At the ML-r2SCAN with spin–orbit coupling level, NaF (P-43m) shows a SOC-induced conduction-band spin splitting of 0 meV. According to ML-DFT-r2SCAN, Sr₈MgFe₂ (P6₃/mmc, No. 194) has an interband part of Im ε(ω) at a photon energy of 1 eV of 28. According to ML-r2SCAN+rVV10, TlAgMgCl₆ (P3̄1c, No. 163) has an estimated minimum direct band gap with spin-orbit coupling of 1.2 eV. At the ML-DFT-r2SCAN level, In₄CuPt₃ (Pmm2, No. 25) shows an average speed of sound of 1.9 km/s. According to ML-r2SCAN+rVV10 and r2SCAN, ZrSiTe4 (Cmc21) has a max. longitudinal piezo coefficient e of 0.4 C m⁻². According to ML-DFT-r2SCAN, InAsP (Pmn2₁, No. 31) has an energy offset between the first and second valence bands of 0.04 eV. At the ML-r2SCAN+rVV10 level, RuAl(110) bonded to SnO₂(110) shows an interfacial separation of 1.5 Å. At the ML-DFT-r2SCAN level, LaAg₄In₂ (Cmmm, No. 65) shows a Debye temperature T_D of 193 K. At the ML-r2SCAN with spin–orbit coupling level, K₃Na₃CdBr₈ (R3̄m, No. 166) shows an energy separation of the spin-split valence bands of 0.0 meV. At the ML-DFT-r2SCAN level, Ca₂Ni₄ZnP₃ (P4̄m2, No. 115) shows a bulk resistivity times mean free path along the axis where the product is largest of 18 ×10⁻¹⁶ Ω m². At the ML-DFT-r2SCAN level, Cd₄Ti₈N₇ (R3̄m, No. 166) shows a DOS at the Fermi level of 0.41 per eV per atom. According to ML-DFT-r2SCAN, NiWO₄ (P6̄c2, No. 188) has an electron DOS effective mass of 6 m0. According to ML-DFT-r2SCAN, NbCrO₄ (I4̄m2, No. 119) has a vibrational free energy at 298 K of 53 meV per atom. According to ML-DFT-r2SCAN, IrInAg₂ (I4/mmm, No. 139) has a lowest plasmon energy of 12 eV. At the ML-r2SCAN+rVV10 level, Y₄AgTe₂Se (P2/m, No. 10) shows an abs. cross section per particle volume (small sphere in water, 700–1350 nm) of 11 μm²/μm³. At the ML-DFT-r2SCAN level, CoBe4Ga (F-43m) (at 300 K) shows a median group velocity of heat-carrying phonons of 4.5 km/s.